Predictions of a model fitted to DFT for materials that may not exist:

Formula & Symmetry & System & Theory & Remark & Result \\
\hline
IrNi3CuNb & P2/m, No. 10 & - & ML-r2SCAN meta-GGA & - & free-carrier plasma frequency 3.43 eV \\
Al(111) on YF3(111) (β-YF3 structure) & - & - & ML-r²SCAN+rVV10 with HSE06 band edges & - & ΦBn 3.23 eV \\
LaLiGe3S8 & P1, No. 1 & - & ML-DFT (PBEsol) & - & predicted energy band gap 1.96 eV \\
rhombohedral IrF3(10-14) deposited on rock-salt MgO(100) & - & - & ML-r²SCAN+rVV10 & this method failed a lab check & ideal work of separation (W_sep) 1.77 J m⁻² \\
PtRh3Y2 & R-3m, No. 166 & (21-34) surface & ML-r2SCAN meta-GGA & - & work function 3.68 eV \\
amorphous Si54Ca46 oxynitride with 41% N & - & - & ML-r²SCAN+rVV10 & a learned potential made the glass & density 2.91 g/cm3 \\
amorphous SiO2/HfO2 with an oxide layer of 50% La and 50% Ga & - & - & ML-r2SCAN meta-GGA & a learned potential made the glass; this method failed a lab check; the HfO2 is largely crystalline & threshold-voltage change (ΔVTH) -0.363 V \\
Nb3Ca5O12 & P-1, No. 2 & - & ML-r2SCAN meta-GGA & - & shear modulus 66 GPa \\
trirutile Bi2MgO6(110) contacted by rutile IrO2(101) & - & - & ML-r²SCAN+rVV10 with HSE06 band edges & this method failed a lab check & ΦBn -0.79 eV \\
Hf9Mg6P16 & I-42m, No. 121 & - & ML-HSE06 hybrid DFT & - & predicted energy band gap 0.00 eV \\
YMn3Al4O12 & Im-3 & Al and Mn on each other's sites, charge: 0 & ML-r²SCAN+U & - & total energy change on exchanging the positions of two nearby atoms 1.81 eV \\
Ga10ZnO16 & R-3m, No. 166 & V_{Ga}, in the growth limit that most favours this defect & ML-r²SCAN with HSE06 band edges & further charges may be stable & defect formation enthalpy with the Fermi energy at midgap 4.52 eV \\